Calculated results with some random noise added

Calculations on F on O's site next to Mg on Hf's site in monoclinic HfO2 (P21/c) with approximate HSE06 (remark: the host may rearrange around F_O–Mg_Hf(+1)) yield a (+1/-1) transition level above the valence band of 0.83 eV.